Estimates, from a fitted model

# ML-estimated band gap [eV]; ML-estimated volume per atom [Å³]
Nd₃WI₃O₆ | 2.69, 19.93
ZrBaSe₃ | 1.08, 27.6
Sc₂Ca₃O₅S | 4.49, 14.46
Cd₀.₄₇Ca₀.₅₃O | 3.53, 13.25
Ca3In2O6 | 3.76, 13.96
PtS₃SbTl (P2₁2₁2₁, No. 19) | 1.28, 23.7
Mg0.02Cd0.98Cr2S4 | 1.60, 19.07
BiClCu₃O₈Se₁.₉Te₀.₁ | 2.14, 14.87
Dy1.95Nd0.05Hf2O7 | 5.05, 13.09
OsLi₂O₃ | 0.08, 9.01
Fe0.96V0.04F2 | 5.36, 12.16
MgCePTe | 1.23, 27.0
Cs₁.₉₉Rb₀.₀₁SnIBr₅ | 2.28, 37.6
Re₃S₄Cl | 1.85, 21.0
Bi₂Cs₃F₉ | 4.78, 20.8
CrMgSr₂O₆ | 1.52, 11.94